Predictions of a model fitted to DFT

ML-DFT-r2SCAN run on HfSr6Ag2 (space group No. 12) finished: product of resistivity and mean free path = 38 ×10⁻¹⁶ Ω m²
ML-DFT-r2SCAN run on Mg8Pt2Cu (space group No. 12) finished: product of resistivity and mean free path = 13 ×10⁻¹⁶ Ω m²
ML-DFT-r2SCAN run on CaZr3Pt2 (space group No. 26) finished: product of resistivity and mean free path = 25 ×10⁻¹⁶ Ω m²
ML-DFT-r2SCAN run on Y4Co3Mg16 (space group P4/mmm) finished: product of resistivity and mean free path = 27 ×10⁻¹⁶ Ω m²
ML-DFT-r2SCAN run on Mg7Fe4Ag10Pt5 (space group No. 160) finished: product of resistivity and mean free path = 18 ×10⁻¹⁶ Ω m²
ML-DFT-r2SCAN run on Sr3Zn9Cr3Co3Cu (space group No. 107) finished: product of resistivity and mean free path = 32 ×10⁻¹⁶ Ω m²
ML-DFT-r2SCAN run on Al6In3Ge2S (space group No. 123) finished: product of resistivity and mean free path = 15 ×10⁻¹⁶ Ω m²
ML-DFT-r2SCAN run on Mg3Ga6Zn (space group Immm) finished: product of resistivity and mean free path = 13 ×10⁻¹⁶ Ω m²
ML-DFT-r2SCAN run on Sc3Mg3Pt2In (space group No. 189) finished: product of resistivity and mean free path = 15 ×10⁻¹⁶ Ω m²
ML-r2SCAN+rVV10 run on PuIn3Bi12Rh3Cl10 (space group No. 123) finished: product of resistivity and mean free path = 75 ×10⁻¹⁶ Ω m²
ML-DFT-r2SCAN run on Sr5Al5Ga5Pt3Au2 (space group No. 38) finished: product of resistivity and mean free path = 22 ×10⁻¹⁶ Ω m²
ML-DFT-r2SCAN run on Hf2WAl3 (space group R-3m) finished: product of resistivity and mean free path = 14 ×10⁻¹⁶ Ω m²
ML-DFT-r2SCAN run on CaPd2Sb (space group No. 166) finished: product of resistivity and mean free path = 15 ×10⁻¹⁶ Ω m²
ML-DFT-r2SCAN run on Mg2Ga9Bi (space group No. 123) finished: product of resistivity and mean free path = 10 ×10⁻¹⁶ Ω m²
ML-DFT-r2SCAN run on Sc5Ru2 (space group No. 15) finished: product of resistivity and mean free path = 30 ×10⁻¹⁶ Ω m²
ML-DFT-r2SCAN run on ZrAg2Zn9 (space group No. 166) finished: product of resistivity and mean free path = 25 ×10⁻¹⁶ Ω m²
ML-DFT-r2SCAN run on SrMgPt2Ga2 (space group No. 164) finished: product of resistivity and mean free path = 13 ×10⁻¹⁶ Ω m²
ML-DFT-r2SCAN run on Mn3Cu4B2 (space group No. 189) finished: product of resistivity and mean free path = 16 ×10⁻¹⁶ Ω m²
ML-DFT-r2SCAN run on CaYC3 (space group No. 199) finished: product of resistivity and mean free path = 43 ×10⁻¹⁶ Ω m²
ML-DFT-r2SCAN run on YSc2Zn6 (space group No. 99) finished: product of resistivity and mean free path = 15 ×10⁻¹⁶ Ω m²
ML-r2SCAN+rVV10 run on Ga2MoS6 (space group No. 12) finished: product of resistivity and mean free path = 207 ×10⁻¹⁶ Ω m²
ML-r2SCAN+rVV10 run on La6Cr5Se (space group No. 12) finished: product of resistivity and mean free path = 46 ×10⁻¹⁶ Ω m²
ML-DFT-r2SCAN run on Sc3MgIr4 (space group No. 229) finished: product of resistivity and mean free path = 12 ×10⁻¹⁶ Ω m²
ML-DFT-r2SCAN run on VTcPtRhO8 (space group No. 63) finished: product of resistivity and mean free path = 46 ×10⁻¹⁶ Ω m²
ML-DFT-r2SCAN run on Ni2AlSnC (space group No. 123) finished: product of resistivity and mean free path = 13 ×10⁻¹⁶ Ω m²
ML-r2SCAN+rVV10 run on AuNp2Se (space group R-3m) finished: product of resistivity and mean free path = 28 ×10⁻¹⁶ Ω m²
ML-DFT-r2SCAN run on La3Hf3Ag15Ru2 (space group No. 166) finished: product of resistivity and mean free path = 22 ×10⁻¹⁶ Ω m²
ML-DFT-r2SCAN run on Ca2MgGe4PdPt2 (space group P-4m2) finished: product of resistivity and mean free path = 14 ×10⁻¹⁶ Ω m²
ML-r2SCAN+rVV10 run on LuScTe2 (space group P-3m1) finished: product of resistivity and mean free path = 20 ×10⁻¹⁶ Ω m²
ML-DFT-r2SCAN run on YZrZnIn (space group No. 47) finished: product of resistivity and mean free path = 25 ×10⁻¹⁶ Ω m²
ML-DFT-r2SCAN run on MnCr3Ru6W2 (space group Pc) finished: product of resistivity and mean free path = 18 ×10⁻¹⁶ Ω m²
ML-DFT-r2SCAN run on BaNiGa (space group No. 198) finished: product of resistivity and mean free path = 21 ×10⁻¹⁶ Ω m²